Estimates from a network trained on simulations for materials that may not exist.

We ran ML-DFT-r2SCAN on the (02-21) face of AlCu3Ti (#166) and found that its vacuum work function is 4.26 eV.
We ran ML-r²SCAN with HSE06's shift on (ZrO2)0.61(MgO)0.321(La2O3)0.07 glass (remark: a learned potential made the glass; this method failed a lab check) and found that its predicted Tauc band gap is 5.30 eV.
We ran ML-DD-RSH-CAM on strontium-site thulium (Tm_{Sr}) in SrZn2As2O8 (#14) (remark: further charges may be stable; 4f levels left out) and found that its (0/+) CTL above the VBM is 6.17 eV.
When K2GeTe3O12 (R-3m) is calculated with ML-DFT-r2SCAN, the hole effective mass mh* is 3.18 m0.
We ran ML-r²SCAN+rVV10 with HSE06 band edges on the AgI(110) [F-43m]/Bi2GeO5(100) [Cmc21] interface, lattice match 2 and found that its valence band lineup (AgI measured from Bi2GeO5) is 2.11 eV.
When a single tantalum impurity atom in Cu is calculated with ML-DFT-r2SCAN, the solution energy referenced to the solute's elemental chemical potential is 1.39 eV.
We ran ML-r²SCAN+rVV10 with HSE06 band edges on single-layer GaSe on a VS2 electrode (remark: this method failed a lab check) and found that its ΦBn is 2.08 eV.
When the Cu2SnS3(010) [Cc]/RbBr(100) [Fm-3m] interface is calculated with ML-r²SCAN+rVV10 with HSE06 band edges, the valence band lineup (Cu2SnS3 measured from RbBr) is 1.90 eV.